Formula  Symmetry  Functional  ħω_p [eV]
Sr2NbZn3Pd4  P-4m2  ML-r2SCAN  2.80
MgNb10Ga3Mo10  C2/m  ML-r2SCAN  2.95